Estimates, from a fitted model

Columns: ML-estimated band gap [electronvolts]; ML-estimated bulk modulus B [GPa]; ML-estimated elastic modulus [GPa]; ML-estimated volume per atom [Å³]
Al1 O3 P1 Te1 is 3.96 26.1 44.6 18.74
S5 Zr1 is 1.50 23.2 35.0 22.5
Pr0.16Ti1.84O2.28Br0.66 is 0.57 98 132 14.16
CsScC4O10 is 5.73 33.4 50 15.01
K₀.₉₆Rb₀.₀₄Cu₄P₃O₁₂ is 2.60 65 98 11.88
Ag₀.₇₅K₀.₂₅YS₂ is 2.48 60 72 22.6
NaFeSiSe4 is 1.60 24.8 28.5 25.1
Cu₁.₉₅Zn₁.₁Sn₀.₉₆Te₀.₁Se₃.₉ (I-4, tetragonal) is 1.01 60 67 23.0
La₀.₇Nd₀.₃RhO₃ is 1.34 170 177 12.40
O6 Pt1 Sc2 Zn1 is 2.66 196 189 10.91
Cs3 Ho1 Te3 is 2.55 13.3 17.5 47.0
Sm₀.₈La₀.₂PS₄ is 3.02 43.0 48.6 23.5
PAg₀.₂H₀.₈S₂O₇ is 2.52 19.7 29.0 13.34
Ag₁.₁₈₂Cu₀.₇₈₈Zn₀.₉₈Ge₀.₀₉Si₀.₉₃Se₄ is 2.10 63 60 22.7
Ga₀.₀₈Al₁.₉₂O₃ (R-3c, rhombohedral) is 8.55 249 412 8.56
Mn0.4Ir0.6O2 is 0.60 277 266 10.12